Neural-network predictions for possibly hypothetical materials (not simulated directly)

InGaAs (In content 81.25%)/In₀.₈₇₅Ga₀.₁₂₅As₀.₀₆₂₅P₀.₉₃₇₅ interface on InP(001) | ML-HSE06 with spin–orbit coupling (remark: this method failed a lab check) | CBM of In₀.₈₇₅Ga₀.₁₂₅As₀.₀₆₂₅P₀.₉₃₇₅ relative to In₀.₈₁₂₅Ga₀.₁₈₇₅As: 0.4 eV
Al0.0625Ga0.9375As0.4375P0.5625/In0.625Ga0.375P on InP(001) | ML-HSE06 with spin–orbit coupling (remark: this method failed a lab check) | CBM of In₀.₆₂₅Ga₀.₃₇₅P relative to Al₀.₀₆₂₅Ga₀.₉₃₇₅As₀.₄₃₇₅P₀.₅₆₂₅: -0.1 eV
Si₀.₇₁₈₇₅Ge₀.₂₁₈₇₅Sn₀.₀₆₂₅/In₀.₃₁₂₅Al₀.₅₆₂₅Ga₀.₁₂₅As₀.₃₁₂₅P₀.₆₈₇₅ interface on Ge(110) | ML-HSE06 with spin–orbit coupling (remark: this method failed a lab check) | CBM of In₀.₃₁₂₅Al₀.₅₆₂₅Ga₀.₁₂₅As₀.₃₁₂₅P₀.₆₈₇₅ relative to Si₀.₇₁₈₇₅Ge₀.₂₁₈₇₅Sn₀.₀₆₂₅: 0.4 eV
In₀.₁₂₅Ga₀.₈₇₅As₀.₁₂₅Sb₀.₈₇₅/In₀.₅Al₀.₅As₀.₁₈₇₅Sb₀.₈₁₂₅ interface on ZnSe₀.₁₈₇₅Te₀.₈₁₂₅(001) | ML-HSE06 with spin–orbit coupling (remark: this method failed a lab check) | CBM of In₀.₅Al₀.₅As₀.₁₈₇₅Sb₀.₈₁₂₅ relative to In₀.₁₂₅Ga₀.₈₇₅As₀.₁₂₅Sb₀.₈₇₅: 0.3 eV
In0.8125Ga0.1875As0.1875P0.8125/InAs0.3125P0.6875 on InAs(001) | ML-HSE06 with spin–orbit coupling (remark: this method failed a lab check) | CBM of InAs₀.₃₁₂₅P₀.₆₈₇₅ relative to In₀.₈₁₂₅Ga₀.₁₈₇₅As₀.₁₈₇₅P₀.₈₁₂₅: -0.1 eV
GaAs/In0.8125Al0.1875As0.6875N0.3125 on InP(110) | ML-HSE06 with spin–orbit coupling (remark: this method failed a lab check) | CBM of In₀.₈₁₂₅Al₀.₁₈₇₅As₀.₆₈₇₅N₀.₃₁₂₅ relative to GaAs: 0.1 eV
ZnSeTe (Te content 56.25%)/In₀.₄₃₇₅Al₀.₃₇₅Ga₀.₁₈₇₅P interface on InP(110) | ML-HSE06 with spin–orbit coupling (remark: this method failed a lab check) | CBM of In₀.₄₃₇₅Al₀.₃₇₅Ga₀.₁₈₇₅P relative to ZnSe₀.₄₃₇₅Te₀.₅₆₂₅: -0.3 eV
Ge/In₀.₁₈₇₅Al₀.₈₁₂₅As₀.₅Sb₀.₅ interface on In₀.₉₃₇₅Ga₀.₀₆₂₅As(001) | ML-HSE06 with spin–orbit coupling (remark: this method failed a lab check) | CBM of In₀.₁₈₇₅Al₀.₈₁₂₅As₀.₅Sb₀.₅ relative to Ge: 1.0 eV
InAlN (In content 31.25%)/InGaN (In content 25%) interface on In₀.₃₁₂₅Al₀.₆₈₇₅N(0001) | ML-HSE06 with spin–orbit coupling (remark: this method failed a lab check) | CBM of In₀.₂₅Ga₀.₇₅N relative to In₀.₃₁₂₅Al₀.₆₈₇₅N: -0.5 eV
InGaSb (In content 50%)/In₀.₉₃₇₅Ga₀.₀₆₂₅As₀.₂₅P₀.₇₅ interface on In₀.₂₅Al₀.₇₅Sb(001) | ML-HSE06 with spin–orbit coupling (remark: this method failed a lab check) | CBM of In₀.₉₃₇₅Ga₀.₀₆₂₅As₀.₂₅P₀.₇₅ relative to In₀.₅Ga₀.₅Sb: -0.4 eV
ZnSe/MgSe interface on InP(001) | ML-HSE06 with spin–orbit coupling (remark: this method failed a lab check) | CBM of MgSe relative to ZnSe: 0.5 eV
Al₀.₀₆₂₅Ga₀.₉₃₇₅As₀.₀₆₂₅Sb₀.₉₃₇₅/In₀.₇₅Ga₀.₂₅As₀.₇₅P₀.₂₅ interface on InP(001) | ML-HSE06 with spin–orbit coupling (remark: this method failed a lab check) | CBM of In₀.₇₅Ga₀.₂₅As₀.₇₅P₀.₂₅ relative to Al₀.₀₆₂₅Ga₀.₉₃₇₅As₀.₀₆₂₅Sb₀.₉₃₇₅: -0.8 eV